Compound	Symmetry	Theory	Refractive index n (λ = 589 nm)
Cs1 Fe1 O5 Rb5 Zn1	Cm	ML-r²SCAN+U shifted to the HSE06 gap	1.86
Br21 I10 Ra14 Y1	Pc	ML-r²SCAN+rVV10 shifted to the HSE06 gap	1.88
Ag2 Cs2 F8 Ir1	C2/m	ML-r²SCAN shifted to the HSE06 gap	1.69
Cs1 Na2 Sb4 Te6 Tl3	P-1	ML-r²SCAN+rVV10 shifted to the HSE06 gap	4.44
C21H14FIO	C2	ML-r²SCAN+rVV10 shifted to the HSE06 gap	1.92
Ca3 Co1 Mn1 O6	R-3c	ML-r²SCAN shifted to the HSE06 gap	2.14
B2 In3 Nb5 O20	C2/m	ML-r²SCAN shifted to the HSE06 gap	2.20
Ag2 Ca1 Ce2 S6	C2/m	ML-r²SCAN+rVV10 shifted to the HSE06 gap	3.35
Ba1 Bi1 Ga1 Hf2 O8	P2_1	ML-r²SCAN shifted to the HSE06 gap	2.12
Mg1 N6 O12 Ru2 Sr1	Fm-3	ML-r²SCAN+U shifted to the HSE06 gap	2.11
Au12 C14 Cd1 O7	Ima2	ML-r²SCAN+rVV10 shifted to the HSE06 gap	2.75
Ag1 Ga1 Te2	C2/c	ML-r²SCAN+rVV10 shifted to the HSE06 gap	3.94